Note: every value here is a machine-learned estimate of the named method's result; none was calculated or measured. Some random noise has been added.

The surrogate HSE06 hybrid DFT capture energy (drop in energy on adding one neutral interstitial to the neutral cluster) for an interstitial Ni atom held at the Mg3V complex in diamond-cubic Ge (Fd-3m) is about 1.7 eV.
If surrogate HSE06 hybrid DFT is used for a Bᵢ-Ptᵢ pair in diamond cubic silicon (Fd3̄m), the resulting binding energy (positive if they attract) (between neutral defects) is 1.3 eV.
Note on Cd on Ge's site next to interstitial Fe in diamond-cubic Ge (Fd-3m): binding energy (positive if they attract) (between neutral defects) with surrogate HSE06 hybrid DFT is 1.30 eV.
As for a complex of substitutional N and interstitial H in Ge, the binding energy (positive if they attract) (between neutral defects) with surrogate HSE06 hybrid DFT comes out at 2.37 eV.
The Eb for neutral pair from neutral constituents (> 0 is attractive) that surrogate HSE06 hybrid DFT assigns to the Mg-O pair (Mg_Ge–O_i) in diamond-cubic germanium (#227) is about 1.34 eV.
The surrogate HSE06 hybrid DFT functional places the interstitial-to-cluster binding energy for a vacant site bordered by one N in substitutional positions in diamond-cubic germanium (Fd3̄m) with Al at an interstitial site attached (remark: all defects neutral) at 5.5 eV.
Going by surrogate HSE06 hybrid DFT, the pairing energy (positive = bound) for neutral defects for the niobium–sulfur complex (Nb_{Si}–S_{Si}) in diamond cubic silicon should be 1.9 eV.
The surrogate HSE06 hybrid DFT binding energy (positive if they attract) (between neutral defects) for a complex of a Ge vacancy and a substitutional Y impurity at the Si site (V_Ge–Y_Si) in zincblende Si0.5Ge0.5 (atomically ordered alloy) is 2.8 eV.
Estimated E_bind for neutral pair from neutral constituents (isolated defects minus complex) for a complex of Au substituting for Si and Zn substituting for Ge in zinc-blende Si₀.₅Ge₀.₅ (F4̄3m, cubic, an ordered alloy) (surrogate HSE06 hybrid DFT): about 1.1 eV.
Surrogate HSE06 hybrid DFT puts the binding energy (positive if they attract) (between neutral defects) for the Ru interstitial paired with the vanadium interstitial in silicon (Si) at 0.7 eV.
